Surrogate-model predictions

Within estimated HSE06, an extra, interstitial Ni atom beside an extra, interstitial Li atom in Si-I is found to have an energy lowering upon pairing, Li_i(+1) + Ni_i(0) → Li_i–Ni_i(+1) of 0.08 eV.
The Be_C-Fe_C complex in 4H-SiC was studied in ML-predicted HSE06, where its stabilization energy of the pair in Be_C(0) + Fe_C(+1) → Be_C–Fe_C(+1) equals 2.21 eV.
Within ML-predicted HSE06, substitutional C on the B site adjacent to one P atom in place of a host B atom in bulk hexagonal BN is found to have a charge-conserving binding energy for C_B(0) + P_B(-1) → C_B–P_B(-1) of 1.09 eV.
The Na interstitial next to Fe on the Al sublattice in alpha-Al2O3 (R-3c) was studied in ML-estimated HSE06, where its neutral complex dissociation energy equals 4.57 eV.